# Values estimated by a neural network for materials that may not exist

Calculations on a Ti<sub>3</sub>Ga contact to AlGaSb<sub>2</sub> (001) with ML-r2SCAN with HSE06 band edges (remark: this method failed a lab check) yield an electron injection barrier of 0.51 eV.